Surrogate-model predictions

According to estimated r2SCAN+rVV10, tetragonal BaWO4(112) on tetragonal SnO(001) has a separation work of 0.36 J/m².